Predictions of a model fitted to DFT for possibly hypothetical materials:

ML-HSE06 gives the (111) surface of monoclinic LiSbAt4 in C2/m (from the bulk band edges) an ionization potential (IP) of 5.63 eV. ML-r²SCANh gives monoclinic KSb2Se4 in Cc an ion-clamped dielectric constant of 7.68. ML-r²SCAN with HSE06's shift gives a-Si0.61Mg0.39O0.707N0.602 (remark: a learned potential made the glass; this method failed a lab check) a predicted optical band gap (Tauc) of 4.95 eV. ML-r²SCAN+rVV10 with HSE06 band edges gives tetragonal TiAl(101)/tetragonal Sr2TiO4(001) (remark: this method failed a lab check) a φ_Bn of -0.08 eV.